| Crystal | Theory | Remark | Work of separation [J/m²] |
|---|---|---|---|
| Ni(001)–In<sub>2</sub>O<sub>3</sub>(01−12) (corundum type) interface | ML-r2SCAN+rVV10 | this method failed a lab check | 2.3 |
| Cu(001)–Al-terminated 211 MAX-type Ti<sub>2</sub>AlC(0001) interface | ML-r2SCAN+rVV10 | this method failed a lab check | 3.4 |
| K(110)–TiO<sub>2</sub>(101) (rutile type) interface | ML-r2SCAN+rVV10 | this method failed a lab check | 1.0 |
| Ru(0001)–berlinite-type GaPO<sub>4</sub>(01−12) interface | ML-r2SCAN+rVV10 | this method failed a lab check | 1.4 |
| Pd(111) on Nb-ended Nb2AlC(0001) (211 MAX structure) | ML-r2SCAN+rVV10 | this method failed a lab check | 5.5 |
| Al(001)–ζ-Fe2N-type Mo<sub>2</sub>C(111) interface | ML-r2SCAN+rVV10 | this method failed a lab check | 3.3 |
| Ca(001) on MoC(10−11) (tungsten carbide structure) | ML-r2SCAN+rVV10 | this method failed a lab check | 2.0 |
| Pd(111)–Sr-terminated orthorhombic perovskite-type SrSnO<sub>3</sub>(010) interface | ML-r2SCAN+rVV10 | this method failed a lab check | 1.1 |
| Pd(001)–C40-type NbSi<sub>2</sub>(0001) interface | ML-r2SCAN+rVV10 | this method failed a lab check | 4.8 |
| Rh(001)–Al<sub>2</sub>O<sub>3</sub>(0001) (corundum type) interface | ML-r2SCAN+rVV10 | this method failed a lab check | 1.5 |
| Tl(0001)–TiAl-terminated antiperovskite-type Ti<sub>3</sub>AlC(001) interface | ML-r2SCAN+rVV10 | this method failed a lab check | 1.5 |
| Pd(001) on CoSi(110) (FeSi structure) | ML-r2SCAN+rVV10 | this method failed a lab check | 4.0 |
| Ta(110) on SiC(10−10) (4H structure) | ML-r2SCAN+rVV10 | this method failed a lab check | 4.4 |
| Cu(001)–TiSi-terminated Mn5Si3-type Ti<sub>5</sub>Si<sub>3</sub>(10−11) interface | ML-r2SCAN+rVV10 | this method failed a lab check | 3.2 |
| Cd(0001) on Ta-ended TaN(0001) (tungsten carbide structure) | ML-r2SCAN+rVV10 | this method failed a lab check | 3.0 |
| NiAl(110)–TaN(110) (rock salt type) interface | ML-r2SCAN+rVV10 | this method failed a lab check | 3.3 |
| Pd(001)–TiO<sub>2</sub>(110) (rutile type) interface | ML-r2SCAN+rVV10 | this method failed a lab check | 1.2 |
| Ir(001)–CuAl2-type Ta<sub>2</sub>B(101) interface | ML-r2SCAN+rVV10 | this method failed a lab check | 6.0 |
| TiAl(101)–α-MoB-type WB(112) interface | ML-r2SCAN+rVV10 | this method failed a lab check | 4.1 |
| Pd(001)–orthorhombic perovskite-type LaInO<sub>3</sub>(001) interface | ML-r2SCAN+rVV10 | this method failed a lab check | 1.7 |
| Ir(111)–rutile-type MgF<sub>2</sub>(110) interface | ML-r2SCAN+rVV10 | this method failed a lab check | 0.6 |
| Pt(001)–Si-terminated caesium chloride-type RuSi(111) interface | ML-r2SCAN+rVV10 | this method failed a lab check | 4.2 |
| Au(001)–Si-terminated 312 MAX-type Ti<sub>3</sub>SiC<sub>2</sub>(0001) interface | ML-r2SCAN+rVV10 | this method failed a lab check | 2.9 |
| Rh(111)–M′-fergusonite-type YTaO<sub>4</sub>(−111) interface | ML-r2SCAN+rVV10 | this method failed a lab check | 1.3 |
| Pb(001)–molybdenum disilicide-type WSi<sub>2</sub>(001) interface | ML-r2SCAN+rVV10 | this method failed a lab check | 1.4 |
| CuZn(110) on LaGaO3(120) (orthorhombic perovskite structure) | ML-r2SCAN+rVV10 | this method failed a lab check | 1.0 |
| Ti(0001)–ZrO<sub>2</sub>(110) (polar orthorhombic hafnia type) interface | ML-r2SCAN+rVV10 | this method failed a lab check | 2.8 |
| TiAl(101) on La-ended La2SiO5(010) (X1 oxyorthosilicate structure) | ML-r2SCAN+rVV10 | this method failed a lab check | 1.3 |
| Nb(110) on N-ended TaN(11−21) (ε-TaN structure) | ML-r2SCAN+rVV10 | this method failed a lab check | 4.0 |
| Fe(110)–ilmenite-type MgTiO<sub>3</sub>(0001) interface | ML-r2SCAN+rVV10 | this method failed a lab check | 1.2 |
| Pb(111)–B-type pentoxide-type Ta<sub>2</sub>O<sub>5</sub>(110) interface | ML-r2SCAN+rVV10 | this method failed a lab check | 0.6 |
| Ti(0001)–delafossite-type PdCoO<sub>2</sub>(01−12) interface | ML-r2SCAN+rVV10 | this method failed a lab check | 5.1 |